Surrogate-model predictions

orthorhombic perovskite SrNbO3(100) on orthorhombic BaCl2(100) was studied in ML-estimated r2SCAN+rVV10 (remark: this method failed a lab check: work of separation), where its work of separation equals 0.53 J/m².
CsCl-type VTc(111) on cubic LaMg(111) was studied in ML-estimated r2SCAN+rVV10, where its work of separation equals 3.22 J/m².
Within ML-estimated r2SCAN+rVV10, hexagonal Ta4AlC3(0001) on monoclinic TaAs2(20-1) is found to have a work of separation of 3.61 J/m².
Within ML-estimated r2SCAN+rVV10, cubic LaNi2(110) on face-centered cubic Al(111) is found to have a work of separation of 2.71 J/m².
Within ML-estimated r2SCAN+rVV10, rhombohedral Pd20Te7(01-12) on hexagonal Be(10-11) is found to have a work of separation of 2.87 J/m².
tetragonal WB(001) on trigonal SrMg2As2(0001) was studied in ML-estimated r2SCAN+rVV10 (remark: this method failed a lab check: work of separation), where its work of separation equals 1.3 J/m².
Within ML-estimated r2SCAN+rVV10, hexagonal Zr5Al3C(10-11) on cubic PbSe(100) (remark: this method failed a lab check: work of separation) is found to have a work of separation of 1.98 J/m².
Within ML-estimated r2SCAN+rVV10, cubic Ni3Ge(110) on ferroelectric orthorhombic HfO2(100) (remark: this method failed a lab check: work of separation) is found to have a work of separation of 1.91 J/m².
cubic perovskite KMgH3(110) on 2H delafossite AgAlO2(10-10) was studied in ML-estimated r2SCAN+rVV10, where its work of separation equals 0.75 J/m².
Within ML-estimated r2SCAN+rVV10, tetragonal CrO2(110) on rhombohedral Sr2NI(0001) (remark: this method failed a lab check: work of separation) is found to have a work of separation of 0.55 J/m².
Within ML-estimated r2SCAN+rVV10, tetragonal Pd4S(100) on cubic Fe4N(100) is found to have a work of separation of 4.41 J/m².
Within ML-estimated r2SCAN+rVV10, Imma Zn2SnO4(100) [spinel (110)] on F-43m AlSb(110) is found to have a work of separation of 1.72 J/m².
Within ML-estimated r2SCAN+rVV10, Fm-3m Th(100) on R-3 ZnTiO3(0001) (remark: this method failed a lab check: work of separation) is found to have a work of separation of 2.26 J/m².
monoclinic Ti8Se3(001) on monoclinic Cu2GeSe3(010) was studied in ML-estimated r2SCAN+rVV10 (remark: this method failed a lab check: work of separation), where its work of separation equals 2.4 J/m².
I41/amd HfSiO4(110) on F-43m ErNiSb(110) was studied in ML-estimated r2SCAN+rVV10, where its work of separation equals 1.42 J/m².
Within ML-estimated r2SCAN+rVV10, hexagonal MnSb(10-10) on tetragonal V3B2(110) is found to have a work of separation of 3.27 J/m².